Approximate values from a learned model for materials that may not exist

crystal & symmetry & case & theory & valence band maximum below the vacuum level [eV] \\
\hline
(011) BiIn2O3F3 surface & #18 & - & ML-r2SCAN & 6.5 \\
Na2HgSe2 & C2/m & (20-1) surface & ML-r2SCAN+rVV10 & 4.8 \\
magnesium germanium arsenide (MgGeAs2) & #33 & (010)-oriented surface & ML-r2SCAN & 5.4 \\
KBaPSe4 & Pnma & (011) surface & ML-r2SCAN & 4.7 \\
Zn5Te3Se2 & C2 & (101) surface & ML-r2SCAN+rVV10 & 5.6 \\
(100) FeNO4 surface & #14 & - & ML-r2SCAN+rVV10 & 8.0 \\
(100) LiSnTaO5 surface & #14 & - & ML-r2SCAN+rVV10 & 7.0 \\
ZrGe2O6 & P21212 & (111) surface & ML-r2SCAN & 7.5 \\